Task: estimate the ML model of a dielectric-dependent hybrid + spin-orbit coupling result for the junction between Ca<sub>0.5</sub>Pb<sub>0.5</sub>ZrO<sub>3</sub> and PbSnO<sub>3</sub> grown on BiScO<sub>3</sub>(001) (remark: this method failed a lab check).
Answer: band offset VBM(Ca<sub>0.5</sub>Pb<sub>0.5</sub>ZrO<sub>3</sub>) − VBM(PbSnO<sub>3</sub>) 0.5 eV

Task: estimate the ML model of a dielectric-dependent hybrid + spin-orbit coupling result for the junction between NaNbO<sub>3</sub> and YInO<sub>3</sub> grown on Ba<sub>0.5</sub>Pb<sub>0.5</sub>SnO<sub>3</sub>(001) (remark: this method failed a lab check).
Answer: band offset VBM(NaNbO<sub>3</sub>) − VBM(YInO<sub>3</sub>) 0.2 eV

Q: What does an ML model of a dielectric-dependent hybrid + spin-orbit coupling give for the junction between SrHfO<sub>3</sub> and LaSc<sub>0.75</sub>Y<sub>0.25</sub>O<sub>3</sub> grown on KTaO<sub>3</sub>(001) (remark: this method failed a lab check)?
A: The band offset VBM(SrHfO<sub>3</sub>) − VBM(LaSc<sub>0.75</sub>Y<sub>0.25</sub>O<sub>3</sub>) is -0.6 eV.

Q: What does an ML model of a dielectric-dependent hybrid + spin-orbit coupling give for the junction between Ba<sub>0.5</sub>Pb<sub>0.5</sub>Hf<sub>0.25</sub>Sn<sub>0.75</sub>O<sub>3</sub> and SrSn<sub>0.75</sub>Ti<sub>0.25</sub>O<sub>3</sub> grown on GdScO<sub>3</sub>(001) (remark: this method failed a lab check)?
A: The band offset VBM(Ba<sub>0.5</sub>Pb<sub>0.5</sub>Hf<sub>0.25</sub>Sn<sub>0.75</sub>O<sub>3</sub>) − VBM(SrSn<sub>0.75</sub>Ti<sub>0.25</sub>O<sub>3</sub>) is 0.6 eV.

Task: estimate the ML model of a dielectric-dependent hybrid + spin-orbit coupling result for the junction between YScO<sub>3</sub> and KTa<sub>0.5</sub>Nb<sub>0.5</sub>O<sub>3</sub> grown on LaYO<sub>3</sub>(001) (remark: this method failed a lab check).
Answer: band offset VBM(YScO<sub>3</sub>) − VBM(KTa<sub>0.5</sub>Nb<sub>0.5</sub>O<sub>3</sub>) -0.2 eV

Q: What does an ML model of a dielectric-dependent hybrid + spin-orbit coupling give for the junction between β-Al<sub>0.25</sub>In<sub>0.25</sub>Ga<sub>1.5</sub>O<sub>3</sub> and β-(Al<sub>0.75</sub>Ga<sub>0.25</sub>)<sub>2</sub>O<sub>3</sub> grown on β-Ga<sub>2</sub>O<sub>3</sub>(001) (remark: this method failed a lab check)?
A: The band offset VBM(β-Al<sub>0.25</sub>In<sub>0.25</sub>Ga<sub>1.5</sub>O<sub>3</sub>) − VBM(β-Al<sub>1.5</sub>Ga<sub>0.5</sub>O<sub>3</sub>) is 0.3 eV.

Q: What does an ML model of a dielectric-dependent hybrid + spin-orbit coupling give for the junction between Sr<sub>0.5</sub>Ca<sub>0.5</sub>SnO<sub>3</sub> and SrTiO<sub>3</sub> grown on NdScO<sub>3</sub>(001) (remark: this method failed a lab check)?
A: The band offset VBM(Sr<sub>0.5</sub>Ca<sub>0.5</sub>SnO<sub>3</sub>) − VBM(SrTiO<sub>3</sub>) is -1.1 eV.

Q: What does an ML model of a dielectric-dependent hybrid + spin-orbit coupling give for the junction between LaScO<sub>3</sub> and CaZr<sub>0.75</sub>Hf<sub>0.25</sub>O<sub>3</sub> grown on Ba<sub>0.5</sub>Sr<sub>0.5</sub>HfO<sub>3</sub>(001) (remark: this method failed a lab check)?
A: The band offset VBM(LaScO<sub>3</sub>) − VBM(CaZr<sub>0.75</sub>Hf<sub>0.25</sub>O<sub>3</sub>) is 0.5 eV.